Estimates for ideal, clean interfaces

Q: What does surrogate r2SCAN+rVV10 give for Aem2 Ta3S2(010) on Fm-3m Pd(110)?
A: The work of separation is 1.8 J/m².

Task: estimate the surrogate r2SCAN+rVV10 result for Ag(111)/NaF(100) (remark: this method failed a lab check: work of separation).
Answer: work of separation 0.37 J/m²

Q: What does surrogate r2SCAN+rVV10 give for Pm-3m TiRe(100) on Fm-3m BaTe(100) (remark: this method failed a lab check: work of separation)?
A: The work of separation is 1.55 J/m².

Task: estimate the surrogate r2SCAN+rVV10 result for NbRh₃(110)/Mo(111).
Answer: work of separation 5.43 J/m²

Task: estimate the surrogate r2SCAN+rVV10 result for LiAlSi(110)/GaSb(100).
Answer: work of separation 0.95 J/m²

Q: What does surrogate r2SCAN+rVV10 give for Cd(0001) on CoSi2(110) (fluorite structure) (remark: this method has passed no lab check, and failed one on pairs that react)?
A: The work of separation is 1.68 J/m².

Q: What does surrogate r2SCAN+rVV10 give for Fd-3m YPt2(110) on I-42m V3S(100)?
A: The work of separation is 3.29 J/m².

Task: estimate the surrogate r2SCAN+rVV10 result for Pbcn FeAl3Si2(110) on P-3m1 CaMg2N2(0001) (remark: this method failed a lab check: work of separation).
Answer: work of separation 1.32 J/m²

Task: estimate the surrogate r2SCAN+rVV10 result for NiGe(001)/ScRh₃(100).
Answer: work of separation 3.88 J/m²

Q: What does surrogate r2SCAN+rVV10 give for NbIr₃(110)/Li(110)?
A: The work of separation is 3.32 J/m².

Task: estimate the surrogate r2SCAN+rVV10 result for YCu₅(101̄0)/Rb₂Se₃(110) (remark: this method failed a lab check: work of separation).
Answer: work of separation 1.99 J/m²

Task: estimate the surrogate r2SCAN+rVV10 result for CuPd(110) on lithium niobate-structured LiTaO₃(112̄0) (remark: this method failed a lab check: a work of adhesion's change between two substrates).
Answer: work of separation 1 J/m²

Task: estimate the surrogate r2SCAN+rVV10 result for WSi₂(001)/NdMg₂(111).
Answer: work of separation 3.16 J/m²

Task: estimate the surrogate r2SCAN+rVV10 result for Mo(110) on TiAl-terminated antiperovskite-structured Ti₃AlN(001) (remark: this method has passed no lab check, and failed one on pairs that react).
Answer: work of separation 3.92 J/m²

Q: What does surrogate r2SCAN+rVV10 give for NdMg₂(111)/CrCl₃(0001) (remark: this method failed a lab check: work of separation)?
A: The work of separation is 1.06 J/m².

Q: What does surrogate r2SCAN+rVV10 give for Bi(0001) on Si-terminated caesium chloride-structured RuSi(111) (remark: this method has passed no lab check, and failed one on pairs that react)?
A: The work of separation is 0.87 J/m².